Machine-learning estimates for known or invented materials (not first-principles results).

When a film of P4/mmm TiAl (001) on Fd-3m Si (100) is calculated with ML-r2SCAN+rVV10 with HSE06 band edges (remark: this method failed a lab check), the electron barrier is 0.43 eV.
When rhombohedral Be2LaTaO6 (beryllium lanthanum tantalum oxide) (R-3) is calculated with ML-DFT (r2SCAN), the mean electron mass is 2.07 electron masses.
When trigonal AgMgIrF6 (silver magnesium iridium fluoride) (P-31c) is calculated with ML-hybrid DFT (HSE06), the predicted band gap is 3.97 eV.
We ran ML-r2SCAN+rVV10 with HSE06 band edges on a film of Fm-3m YH2 (110) on R-3m NaHoS2 (10-14) (remark: this method failed a lab check; 4f levels left out) and found that its electron barrier is 0.21 eV.